Estimated by a model fitted to DFT

crystal, space group, case, theory, result
h-BN, P63/mmc, B on N's site next to interstitial K, ML-estimated HSE06, complex binding energy for neutral defects (positive means attraction) 3.68 eV
wurtzite AlN, P63mc, As on N's site next to B on Al's site, ML-estimated HSE06, complex binding energy for (As_N-B_Al)[2+] formed from As_N[2+] + B_Al[0] (positive means attraction) 1.97 eV